Machine-learning estimates for materials that may not exist (not first-principles results).

Calculations on rhombohedral Ni3S2(10-11) on top of orthorhombic SiSe2(110) with ML-r2SCAN+rVV10 with HSE06 band edges (remark: this method failed a lab check) yield a Schottky barrier height for electrons of 0.56 eV.
Calculations on the (100) surface of Y6Ni5 [Immm] with ML-r2SCAN+rVV10 yield a workfunction of 3.23 eV.